- Ag3TaF8 (space group I422, #97): ML-GW (G₀W₀@r²SCAN) estimated E_gap 5.02 eV
- VCdCu4Te6 (space group I422, #97): ML-HSE06 estimated E_gap 0.00 eV
- FSbSi2 (space group C2/m, #12): ML-HSE06 estimated E_gap 0.64 eV
- CdH29C26N5Cl4 (space group Pca2_1, #29): ML-HSE06 estimated E_gap 3.65 eV
- Rb2TiTeO6 (space group R3, #146): ML-HSE06 estimated E_gap 4.07 eV
- AgNiTc2O8 (space group C2/m, #12): ML-HSE06 estimated E_gap 0.00 eV
- Si9H7F2NO2 (space group P2_12_12, #18): ML-HSE06 estimated E_gap 3.21 eV
- ScSb4Se5 (space group Cm, #8): ML-HSE06 estimated E_gap 0.00 eV
- TlPbOCl (space group P4/nmm, #129): ML-HSE06 estimated E_gap 2.31 eV
- ZrTi2Ni4Sb4 (space group I-42m, #121): ML-HSE06 estimated E_gap 0.92 eV
- SrRhO(BO3) (space group Pbam, #55): ML-HSE06 estimated E_gap 3.00 eV
- K4P4Pb4O17 (space group R32, #155): ML-HSE06 estimated E_gap 4.90 eV
- NdMg2Cr3S8 (space group R-3m): ML-HSE06 (remark: 4f levels left out) estimated E_gap 2.52 eV
- CsNaZn2P2 (space group P-3m1, #164): ML-HSE06 estimated E_gap 1.53 eV
- HgCd2SeTe2 (space group Cmc21): ML-DD-r²SCANH with spin-orbit coupling estimated E_gap 0.93 eV
- Na2Cu3CdF12 (space group R-3m, #166): ML-HSE06 estimated E_gap 0.00 eV
- NZP-type CdZr4(PO4)6: ML-HSE06 estimated E_gap 6.20 eV
- ZnGeC3 (space group P6_222, #180): ML-HSE06 estimated E_gap 0.49 eV
- SrS2O8 (space group R-3, #148): ML-HSE06 estimated E_gap 5.96 eV
- Ge16H16Mo2O (space group P-1, #2): ML-HSE06 estimated E_gap 1.37 eV
- BaCa2O3 (space group I4/mmm, #139): ML-HSE06 estimated E_gap 3.75 eV
- Hg2CoScO5 (space group P6_3mc, #186): ML-HSE06 estimated E_gap 1.99 eV
- Ba4ZrTi2SiO12 (space group P312, #149): ML-HSE06 estimated E_gap 3.84 eV
- Sn6ZnCl12 (space group R-3, #148): ML-HSE06 estimated E_gap 3.76 eV
- Sr3La9SbP2Se12 (space group I4mm): ML-HSE06 estimated E_gap 0.71 eV
- Co2TeO6 (space group R-3, #148): ML-DD-RSH-CAM with spin-orbit coupling estimated E_gap 4.82 eV
- SrNi2O4 (space group Pmmn, #59): ML-HSE06 estimated E_gap 2.01 eV
- GdScBr6 (space group C2, #5): ML-HSE06 estimated E_gap 4.37 eV
- Rb2NiPt2Se4 (space group Fmmm, #69): ML-HSE06 estimated E_gap 1.72 eV
- Pr5Cu6Si3Sn4Bi3 (space group R3m, #160): ML-HSE06 (remark: 4f levels left out) estimated E_gap 0.00 eV
- Co6Cu11SiNi3 (space group P6_3/mmc, #194): ML-HSE06 estimated E_gap 0.00 eV
- ZnCdO2 (space group I41/amd): ML-HSE06 estimated E_gap 1.22 eV